# Approximate values from a learned model for known or invented materials

| Crystal | Symmetry | Case | Method | Remark | Result |
|---|---|---|---|---|---|
| TcNb9Hf2 | C2/m | - | ML-r2SCAN | - | formation energy per atom 0.0 eV per atom |
| ZnMg2CoSc4 | R-3m | - | ML-r2SCAN | - | bulk modulus B0 64 GPa |
| PbSe(110) deposited on SrCu2O2(100) | - | - | ML-r²SCAN+rVV10 with HSE06 band edges | - | valence-band edge of PbSe above that of SrCu2O2 0.6 eV |
| Sc3Li2RbO6 | P2/m | vacant lithium site | ML-r²SCAN+rVV10 with HSE06 band edges | further charges may be stable | charge-state transition level (0/-) referenced to the VBM 1.0 eV |
| Co4Pt3Cu | P4/mmm | (101) surface | ML-r2SCAN | - | surface energy σ 2.1 J m-2 |
| Fe2ZrSi | Fm-3m | As on Si's site | ML-r²SCAN with HSE06 band edges | further charges may be stable | charge-state transition level (+/0) referenced to the VBM 1.7 eV |
| HgSb2Se4 | C2/m | - | ML-r²SCAN+rVV10 | - | effective mass of electrons 0.27 mₑ |
| HfSrO3(10-17) slab | R-3 | - | ML-r²SCAN+rVV10 | - | surface energy σ 1.2 J m-2 |
| CaPrNi2O6 | P21/m | (001) surface | ML-r2SCAN | - | surface energy σ 1.4 J m-2 |
| MoTaTlSe2O2 | Pmm2 | neutral vacant oxygen site, O-rich | ML-r²SCAN+rVV10 | - | formation enthalpy 5.3 eV |
| LiSr4Ge5N8F5(100) slab | P4nc | - | ML-r2SCAN | - | surface energy σ 1.1 J m-2 |
| monolayer MoSe2 on Nb(100) | - | - | ML-r²SCAN+rVV10 with HSE06 band edges | this method failed a lab check | Schottky barrier to the conduction band 0.8 eV |
| Pb(111)/Mo5Ge3(110), fit 3 | - | - | ML-r²SCAN+rVV10 | this method failed a lab check | work of separation 2.0 J m-2 |
| Cu2BaTe2 | Pnma | iron substitutional on copper | ML-HSE06 | further charges may be stable | charge-state transition level (+/0) referenced to the VBM 0.5 eV |
| orthorhombic perovskite TiBaO3 | - | hydrogen interstitial defect | an ML model of the study of a defect (r²SCAN, against HSE06's band edges) | further charges may be stable | defect formation enthalpy at mid-gap EF under the growth conditions most favourable to the defect 0.5 eV |
| GaAs/InAs0.5P0.5 on InP(001) | - | - | ML-HSE06+SOC | this method failed a lab check | conduction-band edge of InAs0.5P0.5 above that of GaAs -0.1 eV |